Estimated by a model fitted to DFT

Task: estimate the ML-HSE06 result for the (H(C)–Ga(C)) defect complex in 3C-carborundum (F-43m).
Answer: binding energy (positive if they attract) (between neutral defects) 1.91 eV

Task: estimate the ML-estimated HSE06 result for the (F(i)–Te(O)) defect complex in monoclinic hafnium dioxide (P2_1/c).
Answer: binding energy (positive if they attract) (Te_O(+6) + F_i(-1) → Te_O–F_i(+5)) 2.76 eV

Q: What does ML-HSE06 give for a vanadium interstitial neighboring a titanium dopant on an aluminum site in wurtzite aluminium nitride?
A: The binding energy (positive if they attract) (between neutral defects) is 1.28 eV.

Task: estimate the ML-HSE06 result for N on B's site next to a vacancy of N in h-BN (P63/mmc).
Answer: binding energy (positive if they attract) (N_B(-1) + v_N(-1) → N_B–v_N(-2)) 3.25 eV